Compound  Symmetry  Theory  Electron-polaron binding energy Eb [meV]
triclinic Al3La5O12 (aluminum lanthanum oxide)  No. 1  ML-r2SCAN  233
monoclinic AgZnFeSe3 (silver zinc iron selenide)  No. 8  ML-r2SCAN+rVV10 and r2SCAN  25
monoclinic YOHS  No. 11  ML-r2SCAN  133
monoclinic CdBeGd2O5 (cadmium beryllium gadolinium oxide)  No. 14  ML-r2SCAN  129
orthorhombic BaTbAgS3 (barium terbium silver sulfide)  No. 63  ML-r2SCAN+rVV10 and r2SCAN  56
rhombohedral GaCdAsSe  No. 160  ML-r2SCAN  3
NdPa2VTeO8  P-1  ML-r2SCAN  241
orthorhombic CaSi2Rh2O8  No. 62  ML-r2SCAN  176
rhombohedral MgZnIn4S8 (magnesium zinc indium sulfide)  No. 148  ML-r2SCAN+rVV10 and r2SCAN  25
orthorhombic Lu2ZnO4 (lutetium zinc oxide)  No. 25  ML-r2SCAN  118
orthorhombic Sn2Cu3YSrO11  No. 64  ML-r2SCAN  106
SrLaO(BO3)  Pnma  ML-r2SCAN  177